La10FeCo3NiAg (P2_1/m) by ML-r²SCAN → ΔE_f 0.00 eV atom⁻¹
Bi2O(SO4) (C2/m) by ML-r2SCAN+rVV10 → ΔE_f -1.38 eV atom⁻¹
La4CoCu2GeO11 (Aea2) by ML-r2SCAN+U → ΔE_f -2.67 eV atom⁻¹
RbRh5S8 (Cm) by ML-r²SCAN → ΔE_f -0.68 eV atom⁻¹